ML-r2SCAN gives monoclinic Sr<sub>3</sub>Al<sub>2</sub>P<sub>4</sub> (space group No. 15) a longitudinal wave speed c<sub>L</sub> of 5.52 km/s. ML-r2SCAN gives tetragonal Mg<sub>2</sub>CoAl<sub>8</sub> (space group No. 123) a longitudinal wave speed c<sub>L</sub> of 7.25 km/s.